NaZnAlN2 (P2/m) was studied in ML-r²SCAN, where its electronic part of the relative permittivity at the r²SCAN level equals 4.81.
Within ML-PBEsol, Tl3La2BiSe6 (C2/m) is found to have an estimated band-gap energy of 0.89 eV.